1. Na4Sc3NpS8 (R-3m): ML-r²SCAN electron effective mass along the c axis 1.21 m_e
2. TlNiSbO4 (R-3): ML-r²SCAN+U electron effective mass along the c axis 1.92 m_e
3. Ac3La9Ag4O20 (P1): ML-r²SCAN electron effective mass along the c axis 0.75 m_e
4. ordered Ba0.25Ca0.75Cl2 (I4/mmm): ML-r²SCAN+rVV10 electron effective mass along the c axis 1.77 m_e
5. Na2Dy2SeS3 (P1): ML-r²SCAN+rVV10 electron effective mass along the c axis 0.62 m_e
6. Fe2SbVO8 (I-4m2): ML-r²SCAN+U electron effective mass along the c axis 5.7 m_e
7. NaYCd2O4 (I-4m2): ML-r²SCAN electron effective mass along the c axis 0.31 m_e
8. ZnV2O6 (C2/c): ML-r²SCAN electron effective mass along the c axis 1.90 m_e
9. Zr3NpO8 (R-3m): ML-r²SCAN electron effective mass along the c axis 9.8 m_e
10. BeMn5O7F (R3m): ML-r²SCAN+U electron effective mass along the c axis 4.4 m_e
11. AuInSe2 (P-421m): ML-r²SCAN+rVV10 electron effective mass along the c axis 0.41 m_e
12. K6NbTlSb4 (Pnma): ML-r²SCAN+rVV10 electron effective mass along the c axis 2.14 m_e
13. Mg(OH)Cl (R3m): ML-r²SCAN+U+rVV10 electron effective mass along the c axis 0.40 m_e
14. AgBiPdSe3 (P212121): ML-r²SCAN electron effective mass along the c axis 0.49 m_e
15. C2TcI6 (R-3): ML-r²SCAN+rVV10 electron effective mass along the c axis 4.4 m_e
16. LaGdV2O8 (P-3m1): ML-r²SCAN electron effective mass along the c axis 2.9 m_e
17. Ba7Sr3Mg3W2S19 (C2/c): ML-r²SCAN+rVV10 electron effective mass along the c axis 1.70 m_e
18. Rb2(SH)Cl (P4/nmm): ML-r²SCAN+rVV10 electron effective mass along the c axis 0.46 m_e
19. ordered Hg0.5Mg0.5O (Pna21): ML-r²SCAN electron effective mass along the c axis 0.41 m_e
20. ScZnPS (P-1): ML-r²SCAN electron effective mass along the c axis 0.84 m_e
21. PbDy2Te4 (Pnma): ML-r²SCAN+rVV10 electron effective mass along the c axis 1.04 m_e
22. LiInCl4 (P-42c): ML-r²SCAN+rVV10 electron effective mass along the c axis 0.68 m_e
23. Rb4VCu2SiS8 (Fddd): ML-r²SCAN+rVV10 electron effective mass along the c axis 15.0 m_e
24. Cs2GeN2 (Ibam): ML-r²SCAN+rVV10 electron effective mass along the c axis 0.30 m_e